# Properties predicted by machine learning for known or invented materials (not simulated directly)

Calculations on YV2Cu13O14 [#38] with ML-r2SCAN+U yield a predicted band gap of 0.84 eV. Calculations on amorphous Sn29N28B25Ge18 oxide with ML-r2SCAN+rVV10 (remark: a learned potential made the glass) yield a formation energy relative to the pure elements of -1.80 eV per atom. With ML-RPBE, we obtain for the (112) Pt5GaGe surface [#123] a RPBE adsorption energy of H of -0.50 eV. Calculations on Th5Ti7O24 [#7] with ML-r2SCAN yield a m_h* of 5.8 m_e. Calculations on the (102) CaY2Ag2O5 surface [#11] with an ML model of the study of adsorption in HSE06 (starting from r2SCAN's structures) yield a ΔE_ads(OH) at the HSE06 level of 1.23 eV. With ML-r2SCAN+U, we obtain for Li2CoAlO4 [#12] an E_form of -2.37 eV per atom. With ML-r2SCAN, we obtain for PtAsTe4 [#12] a bulk resistivity at room temperature of 38.1 μΩ-cm. With ML-r2SCAN+rVV10, we obtain for a Re(0001) coating on TiN(001) (rock salt structure) (remark: this method failed a lab check) an interface separation energy of 2.77 J/m^2. Calculations on amorphous gallium-arsenic-tellurium (26 at.% Ga, 26 at.% As and 48 at.% Te) with an ML model of a learned potential yield a ρ of 5.14 g/cm³. With ML-r2SCAN+rVV10, we obtain for tungsten dissolved at low concentration in antimony [#166] a solution enthalpy referenced to the pure solute element of 3.23 eV. With ML-HSE06 + spin-orbit coupling, we obtain for the GaN/In0.0625Al0.1875Ga0.75N heterojunction (substrate: Al0.1875Ga0.8125N(0001)) (remark: this method failed a lab check) a valence band lineup (GaN measured from In0.0625Al0.1875Ga0.75N) of 0.05 eV. With ML-r2SCAN+rVV10 with HSE06 band edges, we obtain for the BP(111)A (F-43m)/Mg2Sn(111) (Fm-3m) heterojunction a valence band lineup (BP measured from Mg2Sn) of -0.69 eV. Calculations on the (001) surface of ReP4 [P-1] with ML-r2SCAN yield a surface energy of 1.29 J/m^2. Calculations on tin in molybdenum at 600 K with ML-r2SCAN yield a grain boundary segregation free energy of -0.92 eV. Calculations on Al9Sb7Te3 [#8] with ML-r2SCAN yield a direction-averaged coefficient of linear thermal expansion (CLTE) at room temperature of 5.8 10⁻⁶/K. Calculations on CsCuMo2O8 [#147] with ML-r2SCAN yield an E_form of -1.79 eV per atom. With ML-r2SCAN+rVV10 with HSE06 band edges, we obtain for a chlorine dopant on an oxygen site in GeOS [#14] (remark: further charges may be stable) an ε(-1/0) − E_v of 2.57 eV. Calculations on bilayer TaOSe4 with ML-r2SCAN+rVV10 (remark: this method failed a lab check) yield a separation energy per unit area of 0.308 J/m^2. With ML-r2SCAN+rVV10, we obtain for HfSiS/WSSe monolayer (Se side down) a W_ad (unrelaxed) of 0.30 J/m^2. Calculations on Ba2HfTe2Se2 [#139] with ML-r2SCAN and r2SCAN+rVV10 yield a static relative permittivity of 27.7. Calculations on the (001) Ti4Ge surface [#12] with ML-r2SCAN yield a surface energy of 1.84 J/m^2. With ML-r2SCAN with HSE06 band edges, we obtain for interstitial Sr in SrHf(PO4)2 [C2/m] (in the growth that favours it most) (remark: further charges may be stable) a formation energy with the Fermi level at midgap of 0.68 eV. Calculations on the β-(In0.125Ga0.875)2O3/β-AlIn0.5Ga0.5O3 heterojunction (substrate: β-Al0.5Ga1.5O3(001)) with an ML model of a dielectric-dependent hybrid + spin-orbit coupling (remark: this method failed a lab check) yield a conduction band lineup (β-AlIn0.5Ga0.5O3 measured from β-In0.25Ga1.75O3) of 0.27 eV. Calculations on a magnesium dopant on a gallium site in ZnGaAlO4 [#74] with an ML model of the study of a defect (r2SCAN, against HSE06's band edges, with one trapped carrier's self-interaction removed) (remark: further charges may be stable) yield an E_f(defect) at E_F = (E_V + E_C)/2 for the most favorable chemical potentials of 0.25 eV.